Within ML-r2SCAN with HSE06 band edges, interstitial H in SiC [R3m] (remark: further charges may be stable) is found to have a (0/+) thermodynamic transition level above the valence band edge of 2.14 eV.
The (010) surface plane of Ni3Al [Cmcm] was studied in ML-DFT (PBEsol), where its surface formation energy equals 2.44 J m⁻².
Within ML-r2SCAN meta-GGA, Mg10Ti3O14(OH)4 [Pnnm] is found to have a mh* of 6.5 mₑ.
Within ML-r2SCAN meta-GGA, LaRu2GeC [Cmcm] is found to have a bulk modulus B0 of 168 GPa.
Within ML-RPBE, the (01-12) surface of Cr9SnGeO17 [R-3m] is found to have a RPBE-calculated adsorption energy E_ads for H2O of -0.95 eV.
amorphous Hf19.8Ta6Nb5.7O68.6 was studied in ML-r2SCAN meta-GGA (remark: a learned potential made the glass), where its zero-frequency dielectric constant equals 19.6.
Within ML-r2SCAN meta-GGA, Zr2AsTe2 [Fmmm] is found to have a G of 35.1 GPa.
amorphous GaSbTe (atomic ratio Ga:Sb:Te = 75:8:17) was studied in ML-r2SCAN+D3 (remark: a learned potential made the glass), where its form. energy equals -0.28 eV atom⁻¹.